Machine-learning estimates, not calculations

## α-GaN, Cl atom at an interstitial site beside Be in place of one Ga atom
ML-HSE06 results
remark: shallow levels aren't counted
E(+1/0) − E_VBM: 0.13 eV

## alpha-Al2O3 [R-3c], Be on Al's site next to interstitial vanadium (V, which isn't a vacancy)
estimated hybrid DFT (HSE06) results
association energy (positive if bound) for Be<sub>Al</sub>′ + vanadium<sub>i</sub>′ → (Be<sub>Al</sub>–vanadium<sub>i</sub>)′′: 0.29 eV